Learned estimates of DFT results for possibly hypothetical materials

Calculations on Tb2Ni2Al (Immm) with ML-DFT-r2SCAN yield a density of states at the Fermi level of 0.584 per eV per atom.
With ML-DFT-r2SCAN, we obtain for Bi5Pt2O12 (C2/m, monoclinic) a density of states at the Fermi level of 0.217 per eV per atom.
Calculations on ordered TaGe0.25Si1.75 (P6222, hexagonal) with ML-DFT-r2SCAN yield a density of states at the Fermi level of 0.256 per eV per atom.
Calculations on MoTiOs2 (Fm-3m, cubic) with ML-DFT-r2SCAN yield a density of states at the Fermi level of 0.83 per eV per atom.
Calculations on Sm9Ru4 (I4/m, tetragonal) with ML-DFT-r2SCAN yield a density of states at the Fermi level of 0.70 per eV per atom.
With ML-DFT-r2SCAN, we obtain for MgHf44B90 (C2/m, monoclinic) a density of states at the Fermi level of 0.148 per eV per atom.
Calculations on Ca2La4Sc6Sb8RuRh3 (I-4m2, tetragonal) with ML-DFT-r2SCAN yield a density of states at the Fermi level of 0.338 per eV per atom.
Calculations on TiMnAl8V6W3 (Immm, orthorhombic) with ML-DFT-r2SCAN yield a density of states at the Fermi level of 0.571 per eV per atom.